Machine-learning estimates for real and hypothetical materials

Formula	Symmetry	Case	Method	Remark	Result
GeSc₃	Pm3̄n, No. 223	migration of the Sc vacancy, path: the easiest	ML-r²SCAN on a learned potential's paths	-	E_mig 0.51 eV
La3Zn4Ca2	C2/m	-	ML-DFT (r2SCAN)	-	shear modulus of elasticity 15.2 GPa
Ti₃Pd₅ on InGaP₂(001)	-	-	ML-DFT (r2SCAN)	-	specific interfacial energy -0.05 J m-2
Ag₄Al₂Ca₃	C2/m, No. 12	(201) surface plane	ML-RPBE	-	energy of adsorption of CO (GGA-RPBE) -0.72 eV
Ag2Pd3Se6	C2/m	-	ML-DFT (r2SCAN)	-	B_0 65 GPa
Tl3Ca2NpS6	C2/m	-	ML-hybrid DFT (HSE06)	-	estimated band-gap energy 1.16 eV
PrPt₂(110)/Si(111)	-	-	ML-r²SCAN+rVV10	this method failed a lab check	work of separation (WoS) 3.24 J m-2
Au(Pd) alloy at 500 K	-	-	ML-DFT (r2SCAN)	-	GB segregation free energy -0.05 eV
InLa₃Sn	Cmcm, No. 63	-	ML-DFT (r2SCAN)	-	plasma frequency 2.20 eV
LaCd(100)/Bi₁₂GeO₂₀(100)	-	-	ML-r²SCAN+rVV10	this method failed a lab check	work of separation (WoS) 3.73 J m-2
Zr2RuAu	P-3m1	-	ML-DFT (r2SCAN)	-	formation energy -0.53 eV per atom
1L-PdS₂ contacted by Zn(101̄0)	-	-	ML-r²SCAN+rVV10 with HSE06 band edges	this method failed a lab check	φ_Bn 0.53 eV
CaK₂Se₄Sn	I4̄2m, No. 121	-	ML-hybrid DFT (HSE06)	-	estimated band-gap energy 3.02 eV
amorphous Si57Zr37Ta6 oxide	-	-	ML-r²SCAN with HSE06's shift	a learned potential made the glass; this method failed a lab check	estimated Tauc gap energy E_T 5.57 eV
Ba3Al2SnO17	Cmcm	Ga on Sn's site	ML-r²SCAN with HSE06 band edges	further charges may be stable	charge-state transition level (-/0) referenced to the VBM 1.57 eV
Dy₂O₃(110)/cubic CdS(100)	-	-	ML-r²SCAN+rVV10 with HSE06 band edges	4f levels left out	valence-band offset (film minus the substrate) -1.08 eV